- YAu on c-BN(110): ML-r²SCAN with HSE06 band edges (remark: this method failed a lab check) n-type Schottky barrier height 2.61 eV
- triclinic Ta₂Tl₂Pb₄O₁₃ (space group P1): ML-r2SCAN hole effective mass 2.06 m₀
- BaCrNF5 (space group Cm): ML-HSE06 static dielectric constant ε0 7.6
- rhombohedral PtZnSr₃O₆ (space group R3̄c), oxygen vacancy: ML-r²SCAN with HSE06 band edges (remark: further charges may be stable) (+1/0) donor level above the valence band 1.36 eV
- monoclinic Sr₄MgC₄N₈F₂(001) surface (space group P2₁/c), from the bulk band edges: ML-r2SCAN valence band maximum below the vacuum level 4.86 eV
- trigonal Mg₃SrTe₄ (space group P3m1): ML-r2SCAN enthalpy of formation -1.23 eV/atom
- monoclinic BiAg₃Te₄(110) surface (space group C2/m): ML-r2SCAN electron work function 4.93 eV
- tetragonal MgNaAs (space group P4/nmm): ML-r²SCAN and HSE06 static dielectric constant ε0 15.0
- amorphous Ge–Sb–Te–Se (29 at.% Ge, 42 at.% Sb, 16 at.% Te and 13 at.% Se): ML-r²SCAN+rVV10 (remark: a learned potential made the glass) dens. 5.67 g/cm³
- Zn2GeON2 (space group P63mc): ML-r2SCAN incompressibility 171 GPa
- trigonal Re₂BaSr₃N₆ (space group P3̄m1): ML-r2SCAN CBM effective mass 1.46 m₀
- PbZr₀.₂₅Ti₀.₇₅O₃/BaTiO₃ (substrate: KTa₀.₂₅Nb₀.₇₅O₃(001)): an ML model of a dielectric-dependent hybrid with spin–orbit coupling (remark: this method failed a lab check) valence band lineup (first layer measured from the second layer) 0.71 eV
- monolayer MoSSe (S side down)/Al (100) interface: ML-r²SCAN+rVV10 unrelaxed work of separation W_sep 0.49 J/m²
- Sr3GaS4Br (space group Pnma), (010) surface, from the bulk band edges: ML-HSE06 valence band maximum below the vacuum level 4.76 eV
- monolayer GaTe/Ag (100) interface: ML-r²SCAN+rVV10 with HSE06 band edges (remark: this method failed a lab check) n-type Schottky barrier height 0.45 eV
- orthorhombic PbN₃Br(401) surface (space group Pnma), from the bulk band edges: ML-HSE06 valence band maximum below the vacuum level 6.83 eV